# Surrogate-model predictions

Ta3Sn on ZnO(000-1); ML-r²SCAN; interfacial energy: -1.86 J/m²